Surrogate-model predictions

* tetragonal rutile stannic oxide, copper-copper pair (Cu_i–Cu_i): surrogate DFT-HSE06 binding energy for (Cu_i–Cu_i)^{×} formed from Cu_i^{•} + Cu_i^{•} + 2 e⁻ (positive = bound) 0.31 eV
* hafnia [#29], phosphorus-silicon pair (P_Hf–Si_O): ML-DFT-HSE06 binding energy for (P_Hf–Si_O)′′′′′ formed from P_Hf′′′ + Si_O′′ (positive = bound) 0.55 eV
* 2H-WSe2 [P63/mmc], C on Se's site next to interstitial Li: estimated DFT-HSE06 binding energy for neutral defects (positive = bound) 1.7 eV
* diamond cubic silicon, aluminum-vacancy pair (Al_Si–V_Si): estimated DFT-HSE06 binding energy for (Al_Si–V_Si)^{•} formed from Al_Si′ + V_Si^{••} (positive = bound) 1.73 eV